Surrogate-model predictions for known or invented materials

ML-r2SCAN+rVV10 gives amorphous La0.88Si0.12OxNy (N/(N+O) = 0.06) (remark: a learned potential made the glass) an E_form of -3.48 eV/atom.

ML-DFT-r2SCAN gives the (151) facet of orthorhombic Ba8PdAu2N (No. 65) a surface formation energy of 0.34 J m⁻².

ML-DFT-HSE06 predicts that the point defect S_F in monoclinic ZnAu2F8 (No. 14) (remark: further charges may be stable) has a (0/+1) CTL above the VBM of 1.57 eV.

ML-r2SCAN+rVV10 predicts that orthorhombic NiSi(011) deposited on trigonal Ge2As2Te5(0001), coincidence cell 2 (remark: this method failed a lab check) has an interface separation energy of 0.87 J m⁻².

ML-DFT-r2SCAN gives the dilute limit of Sc doping in fcc palladium a dissolution energy from the elemental solute of -3.69 eV.

ML-r2SCAN+U gives rhombohedral ZnAl2SnO6 (No. 146) (at T = 300 K) an isotope-pure lattice thermal conductivity (LTC) of 9.6 W/m·K.

ML-r2SCAN+rVV10 gives Ni3V5Te8 (P4/mmm) an ω_p of 1.36 eV.

ML-r2SCAN+rVV10 gives SiO2(001) (P41212) deposited on monoclinic MgV2O6(001), coincidence cell 2 (remark: this method failed a lab check) an interface separation energy of 1.84 J m⁻².

ML-DFT-r2SCAN gives the dilute limit of Co doping in hexagonal zirconium (No. 191) a dissolution energy from the elemental solute of 0.89 eV.

ML-r2SCAN, quasi-harmonic to first order predicts that Pd3Ir (I41/acd) has an average linear CTE at 300 K (r2SCAN) of 10.5 10⁻⁶/K.

ML-DFT-r2SCAN predicts that cubic Zn(AsH6)H (No. 198) (remark: without LO-TO splitting) has an ω_max(Γ) of 2587 1/cm.

ML-DFT-PBEsol predicts that the (10-13) facet of hexagonal Zr2HfAu (No. 194) has a work function φ of 3.82 eV.